As2 Br1 Nd5 O10 [C2/m] was studied in ML-r2SCAN shifted to the HSE06 gap, where its Δn (long-wavelength limit) equals 0.07. Bi2 O6 Sr1 Zr1 [R3] was studied in ML-r2SCAN shifted to the HSE06 gap, where its Δn (long-wavelength limit) equals 0.06. Within ML-r2SCAN+rVV10 shifted to the HSE06 gap, La1 Sc3 Se4 Te2 [C2/c] is found to have a Δn (long-wavelength limit) of 0.15. Within ML-r2SCAN shifted to the HSE06 gap, Bi1 Li3 Sc2 Se6 [C2/m] is found to have a Δn (long-wavelength limit) of 0.18. Cl16 K8 Pb3 Zn1 [C2/m] was studied in ML-r2SCAN+rVV10 shifted to the HSE06 gap, where its Δn (long-wavelength limit) equals 0.018. C16H16F2As2O3 [P-1] was studied in ML-r2SCAN+rVV10 shifted to the HSE06 gap, where its Δn (long-wavelength limit) equals 0.18. Ni18Cl22O3F11 [I-4] was studied in ML-r2SCAN+U shifted to the HSE06 gap, where its Δn (long-wavelength limit) equals 0.10. Fe1 Li1 Mg30 O32 [Pmmm] was studied in ML-r2SCAN+U shifted to the HSE06 gap, where its Δn (long-wavelength limit) equals 0.006. Within ML-r2SCAN+rVV10 shifted to the HSE06 gap, As1 Ca1 Na3 Sb2 Sr2 [Amm2] is found to have a Δn (long-wavelength limit) of 0.03. Within ML-r2SCAN shifted to the HSE06 gap, Cs2InP3O10 [P21/c] is found to have a Δn (long-wavelength limit) of 0.011. Br6 H32 La16 Ni1 O14 [P-1] was studied in ML-r2SCAN+rVV10 shifted to the HSE06 gap, where its Δn (long-wavelength limit) equals 0.04. Ag3 Sc2 Se6 Y1 [C2/m] was studied in ML-r2SCAN shifted to the HSE06 gap, where its Δn (long-wavelength limit) equals 0.10.